These calculated values have been blurred a little, so none is exact.

The approximate HSE06 + SOC prediction for the shift of the electron barrier of the S-doped a-Ni0.50Ge0.50/Ge contact (sample 3, dopant on Ge site 2 in the film, coordination 2 Ni + 3 Ge) is about -0.16 eV.
Approximate r2SCAN+rVV10 with HSE06 band edges puts the hole barrier for the Ru(0001)/1L-arsenene junction (remark: this method failed a lab check: a barrier's change between two contacts, against spectra) at 1.48 eV.
Evaluating the valence offset (film less substrate) for LaP(100) (Fm-3m) covered by Te(10-10) (P3121) with approximate r2SCAN+rVV10 with HSE06 band edges gives 0.10 eV.
The approximate HSE06 number for the metastable transition level above valence band (+1/0) of B at the Ga position complexed with O at the As position (B_Ga–O_As) in cubic GaAs is 0.82 eV.
In this work, the work of separation for BaTiO3(100) (P4mm) on ZnS(110) (F-43m) at the approximate r2SCAN+rVV10 level is about 0.73 J/m².
Entry for the Bi–vacancy pair (E center) (Bi_Si–v_Si) in diamond cubic Si (Fd-3m): approximate HSE06 binding energy (positive if they attract) (between neutral defects) = about 2.2 eV.
What does approximate r2SCAN give for the shift of the band offsets (Al0.5Ga0.5As less GaAs) of the In-for-Al or In-for-Ga substitution at the heterointerface of Al0.5Ga0.5As on (001)-oriented GaAs (1.56 × 10¹⁴ atoms per square centimeter)? about 0.0 eV.
What does approximate HSE06 give for the binding energy (positive if they attract) (Fermi level at the host's own trapped hole's level) of La on Hf's site next to Y on Zr's site in HfZrO4 (Pc, an ordered alloy) (remark: the host may rearrange around La_Hf–Y_Zr(+2); the host may rearrange around La_Hf(+2); the host may rearrange around Y_Zr(+1))? about -0.08 eV.
